These calculated values have been blurred a little, so none is exact

monoclinic hafnia, oxygen divacancy by approximate hybrid DFT (HSE06) => E(1−/2−) - E_VBM 5.26 eV